## RuSi(100) [P213] on InSe(0001) [P63/mmc]
ML-r2SCAN+rVV10 with HSE06 band edges results
valence-band offset (RuSi minus InSe): 0.80 eV

## SrCd2O3 (space group Pmmn)
ML-HSE06 with spin-orbit coupling where it matters, over all directions results
me*: 0.258 m₀

## InGeTe (space group R-3m, No. 166)
ML-r2SCAN+rVV10 results
remark: without LO-TO splitting
ω_max(Γ): 250 cm⁻¹

## interface between Rh(001) and baddeleyite-structured ZrO2(111)
ML-r2SCAN+rVV10 with HSE06 band edges results
φBn: 1.86 eV

## Rb3Hf8Mn6Te2S16 (space group C2, No. 5)
ML-r2SCAN+rVV10 results
K0: 43.7 GPa

## LaPdV3 (space group I4mm), V and Pd on each other's sites, charge: 0
ML-r2SCAN meta-GGA results
energy required to interchange two atoms on nearby lattice sites: 0.55 eV

## RuW on amorphous ZrO2
ML-r2SCAN meta-GGA results
remark: a learned potential made the glass; this method failed a lab check
effective metal work function: 4.21 eV

## In(101) on KBr(110) (rock salt structure)
ML-r2SCAN+rVV10 results
remark: this method failed a lab check
ideal work of separation (W_sep): 0.29 J m-2

## Li3Ti2O5 (space group Immm)
ML-r2SCAN, from the Fermi surface results
mean free-carrier plasma frequency ωpl: 2.25 eV

## Cr3Ti/a-Al2O3
ML-r2SCAN meta-GGA results
remark: a learned potential made the glass; this method failed a lab check
effective metal work function: 3.87 eV

## amorphous Nb38N30Si32 (mass density 2.027 g cm⁻³)
ML-r2SCAN+rVV10 results
remark: a learned potential made the glass
E-modulus: 151 GPa

## Sb2GaN3(010) (space group Pna21, No. 33)
ML-r2SCAN meta-GGA results
E_surf: 0.42 J m-2

## Fd-3m LaPt2(111) on R-3m MgB9N(0001)
ML-r2SCAN+rVV10 with HSE06 band edges results
remark: this method failed a lab check
φBn: 1.17 eV

## Sr4Pd7Ga (space group Pmmm, No. 47)
ML-r2SCAN meta-GGA results
predicted Eg: 0.00 eV

## Ag2HgSnTeS3 (space group Cm)
ML-r2SCAN meta-GGA results
ε_elec from r2SCAN: 9.7

## HgGa2Se3 (space group Pmma, No. 51)
ML-HSE06+D3 results
enthalpy of formation: -0.52 eV atom⁻¹